Approximate values from a learned model for materials that may not exist (not first-principles results).

According to an ML model of a dielectric-dependent hybrid + SOC, the β-Al$_{0.25}$In$_{0.5}$Ga$_{1.25}$O$_{3}$/β-Al$_{0.75}$In$_{0.5}$Ga$_{0.75}$O$_{3}$ heterojunction, strained to β-Ga$_{2}$O$_{3}$ ($\bar{2}$01) (remark: this method failed a lab check) has a ΔE$_{c}$ (β-Al$_{0.75}$In$_{0.5}$Ga$_{0.75}$O$_{3}$ relative to β-Al$_{0.25}$In$_{0.5}$Ga$_{1.25}$O$_{3}$) of 0.24 eV.